{"formula": "a-(ZrO2)0.68(TiO2)0.18(HfO2)0.14", "xc": "ML-r²SCAN with HSE06's shift", "remark": "a learned potential made the glass; this method failed a lab check", "predicted optical band gap E_g from the Tauc plot [eV]": 4.44}
{"formula": "amorphous Ge28P12Se60", "xc": "ML-r²SCAN with HSE06's shift", "remark": "a learned potential made the glass; this method failed a lab check", "predicted optical band gap E_g from the Tauc plot [eV]": 1.47}
{"formula": "a-Si0.88Zr0.12O1.02N0.65", "xc": "ML-r²SCAN with HSE06's shift", "remark": "a learned potential made the glass; this method failed a lab check", "predicted optical band gap E_g from the Tauc plot [eV]": 3.99}
{"formula": "a-(TiO2)0.522(GeO2)0.391(Bi2O3)0.087", "xc": "ML-r²SCAN with HSE06's shift", "remark": "a learned potential made the glass; this method failed a lab check", "predicted optical band gap E_g from the Tauc plot [eV]": 4.11}
{"formula": "amorphous Ti54Cr46 oxide", "xc": "ML-r²SCAN with HSE06's shift", "remark": "a learned potential made the glass; this method failed a lab check", "predicted optical band gap E_g from the Tauc plot [eV]": 3.76}
{"formula": "a-(HfO2)0.693(Y2O3)0.118(Al2O3)0.111(La2O3)0.078", "xc": "ML-r²SCAN with HSE06's shift", "remark": "a learned potential made the glass; this method failed a lab check", "predicted optical band gap E_g from the Tauc plot [eV]": 5.59}
{"formula": "a-Si12Sb21Te61S6 (at.%)", "xc": "ML-r²SCAN with HSE06's shift", "remark": "a learned potential made the glass; this method failed a lab check", "predicted optical band gap E_g from the Tauc plot [eV]": 0.86}
{"formula": "a-(Nb2O5)0.942(SiO2)0.058", "xc": "ML-r²SCAN with HSE06's shift", "remark": "a learned potential made the glass; this method failed a lab check", "predicted optical band gap E_g from the Tauc plot [eV]": 4.14}
{"formula": "amorphous Si84Lu12Ta4 oxynitride with 63% N", "xc": "ML-r²SCAN with HSE06's shift", "remark": "a learned potential made the glass; this method failed a lab check", "predicted optical band gap E_g from the Tauc plot [eV]": 4.09}
{"formula": "a-Y0.87Hf0.13O1.34N0.15", "xc": "ML-r²SCAN with HSE06's shift", "remark": "a learned potential made the glass; this method failed a lab check", "predicted optical band gap E_g from the Tauc plot [eV]": 3.92}
{"formula": "amorphous Ge79Mg21 oxide", "xc": "ML-r²SCAN with HSE06's shift", "remark": "a learned potential made the glass; this method failed a lab check", "predicted optical band gap E_g from the Tauc plot [eV]": 4.23}
{"formula": "a-(Ta2O5)0.525(La2O3)0.169(SiO2)0.305", "xc": "ML-r²SCAN with HSE06's shift", "remark": "a learned potential made the glass; this method failed a lab check", "predicted optical band gap E_g from the Tauc plot [eV]": 4.91}
{"formula": "non-crystalline Al2O3–ZnO (55 mol% Al2O3, 45 mol% ZnO)", "xc": "ML-r²SCAN with HSE06's shift", "remark": "a learned potential made the glass; this method failed a lab check", "predicted optical band gap E_g from the Tauc plot [eV]": 4.20}
{"formula": "a-As42C20Te38 (at.%)", "xc": "ML-r²SCAN with HSE06's shift", "remark": "a learned potential made the glass; this method failed a lab check", "predicted optical band gap E_g from the Tauc plot [eV]": 0.92}
{"formula": "a-(PbO)0.81(SiO2)0.164(Y2O3)0.026", "xc": "ML-r²SCAN with HSE06's shift", "remark": "a learned potential made the glass; this method failed a lab check", "predicted optical band gap E_g from the Tauc plot [eV]": 2.94}
{"formula": "amorphous Al71La29 oxide", "xc": "ML-r²SCAN with HSE06's shift", "remark": "a learned potential made the glass; this method failed a lab check", "predicted optical band gap E_g from the Tauc plot [eV]": 6.05}
{"formula": "non-crystalline ZnO–Y2O3–La2O3–Al2O3 (63.9 mol% ZnO, 15.6 mol% Y2O3, 14.3 mol% La2O3, 6.1 mol% Al2O3)", "xc": "ML-r²SCAN with HSE06's shift", "remark": "a learned potential made the glass; this method failed a lab check", "predicted optical band gap E_g from the Tauc plot [eV]": 3.90}
{"formula": "amorphous P50Si26B24 oxide", "xc": "ML-r²SCAN with HSE06's shift", "remark": "a learned potential made the glass; this method failed a lab check", "predicted optical band gap E_g from the Tauc plot [eV]": 7.63}
{"formula": "a-Sn37Ta31Se32 (at.%)", "xc": "ML-r²SCAN with HSE06's shift", "remark": "a learned potential made the glass; this method failed a lab check", "predicted optical band gap E_g from the Tauc plot [eV]": 1.39}
{"formula": "a-(SiO2)0.701(B2O3)0.26(La2O3)0.039", "xc": "ML-r²SCAN with HSE06's shift", "remark": "a learned potential made the glass; this method failed a lab check", "predicted optical band gap E_g from the Tauc plot [eV]": 6.99}
{"formula": "a-(Ta2O5)0.46(Bi2O3)0.204(GeO2)0.23(La2O3)0.106", "xc": "ML-r²SCAN with HSE06's shift", "remark": "a learned potential made the glass; this method failed a lab check", "predicted optical band gap E_g from the Tauc plot [eV]": 4.38}
{"formula": "a-(SiO2)0.872(B2O3)0.064(SrO)0.064", "xc": "ML-r²SCAN with HSE06's shift", "remark": "a learned potential made the glass; this method failed a lab check", "predicted optical band gap E_g from the Tauc plot [eV]": 7.37}
{"formula": "amorphous Co72Ba22Hf6 oxide", "xc": "ML-r²SCAN with HSE06's shift", "remark": "a learned potential made the glass; this method failed a lab check", "predicted optical band gap E_g from the Tauc plot [eV]": 3.79}
{"formula": "amorphous As14Se58Te28", "xc": "ML-r²SCAN with HSE06's shift", "remark": "a learned potential made the glass; this method failed a lab check", "predicted optical band gap E_g from the Tauc plot [eV]": 0.97}
{"formula": "amorphous Al63Sr37 oxynitride with 50% N", "xc": "ML-r²SCAN with HSE06's shift", "remark": "a learned potential made the glass; this method failed a lab check", "predicted optical band gap E_g from the Tauc plot [eV]": 3.40}
{"formula": "amorphous Ge46Hf38Se16", "xc": "ML-r²SCAN with HSE06's shift", "remark": "a learned potential made the glass; this method failed a lab check", "predicted optical band gap E_g from the Tauc plot [eV]": 1.98}
{"formula": "a-(Bi2O3)0.527(SiO2)0.473", "xc": "ML-r²SCAN with HSE06's shift", "remark": "a learned potential made the glass; this method failed a lab check", "predicted optical band gap E_g from the Tauc plot [eV]": 3.66}
{"formula": "amorphous Sc53Al40Si7 oxide", "xc": "ML-r²SCAN with HSE06's shift", "remark": "a learned potential made the glass; this method failed a lab check", "predicted optical band gap E_g from the Tauc plot [eV]": 5.74}
{"formula": "a-Ga3Ge19Sb11Se67 (at.%)", "xc": "ML-r²SCAN with HSE06's shift", "remark": "a learned potential made the glass; this method failed a lab check", "predicted optical band gap E_g from the Tauc plot [eV]": 1.67}
{"formula": "a-(CaO)0.964(B2O3)0.036", "xc": "ML-r²SCAN with HSE06's shift", "remark": "a learned potential made the glass; this method failed a lab check", "predicted optical band gap E_g from the Tauc plot [eV]": 4.42}
{"formula": "a-Ag49Si34Sb17 (at.%)", "xc": "ML-r²SCAN with HSE06's shift", "remark": "a learned potential made the glass; this method failed a lab check", "predicted optical band gap E_g from the Tauc plot [eV]": 0.91}
{"formula": "a-Ga34Si8Se42S16 (at.%)", "xc": "ML-r²SCAN with HSE06's shift", "remark": "a learned potential made the glass; this method failed a lab check", "predicted optical band gap E_g from the Tauc plot [eV]": 2.00}